Estimates, from a fitted model

Columns: ML-estimated band gap [electronvolts]; ML-estimated energy of formation [eV/atom]; ML-estimated Debye temperature [K]
KScSe1.97S0.03O6: 5.27 -2.0 305
YSb0.2Ta0.8O4: 4.62 -3.4 454
CsV(AsS3)2: 1.41 -0.66 188
Br0.36Cl0.64GaO: 4.58 -1.8 250
zinc barium sulfide Zn0.75Ba0.25S: 3.43 -1.4 303
RbTi(CuS2)2: 1.69 -1.1 257
SrCaSiS4: 3.91 -1.8 309
NaSb5S8: 1.60 -0.41 211
NaSc(PS3)2: 2.57 -1.0 247
As3Cd2PRu2: 0.65 -0.31 272
Gd2Se2S: 2.03 -2.2 241
MnCu2SiSe4: 2.24 -0.52 241
Tl2ZnGeTe4: 0.74 -0.32 138
Dy4ClBr3O4: 5.42 -3.3 245
potassium indium cobalt chloride K6In2CoCl14: 3.09 -1.8 193
CdSe0.94O0.06: 1.66 -0.73 180
Cu3N0.94P0.06O0.396: 1.73 0.00 265
tin beryllium copper sulfide SnBeCu2S4: 1.73 -0.64 350
lanthanum neodymium sulfide La1.6Nd0.4S3 (Pnma, orthorhombic): 2.34 -2.4 289
Sr2Zn0.75Cd0.25TeO6: 4.13 -2.3 387
ordered Ba2.5Sr0.5Sb2: 1.09 -1.2 164
GaAs0.8Sb0.2 (F-43m, cubic): 0.95 -0.36 321
SrY2ZnO5: 4.78 -3.3 458
zinc cadmium sulfide Zn0.47Cd0.53S: 2.86 -0.9 263